Estimated by a model fitted to DFT

Q: What does ML-predicted HSE give for Y on Ga's site next to Zn on Ga's site in beta-Ga2O3 (C2/m)?
A: The binding energy (Y_Ga⁰ + Zn_Ga⁺¹ → (Y_Ga-Zn_Ga)⁺¹, energy cost of separating the pair) is 0.1 eV.

Q: What does ML-estimated HSE give for the indium–boron complex (In_Hf–B_Hf) in baddeleyite-type HfO₂?
A: The binding energy (B_Hf⁺¹ + In_Hf⁰ → (B_Hf-In_Hf)⁺¹, energy cost of separating the pair) is 1.32 eV.

Task: estimate the ML-predicted HSE result for the germanium–germanium complex (Ge_C–Ge_C) in 4H-SiC.
Answer: binding energy (E_F = E_v + E_g/2, energy cost of separating the pair) -0.28 eV

Task: estimate the ML-estimated HSE result for B on Be's site next to N on O's site in wurtzite BeO (P63mc).
Answer: binding energy (B_Be⁻³ + N_O⁻¹ → (B_Be-N_O)⁻⁴, energy cost of separating the pair) -0.69 eV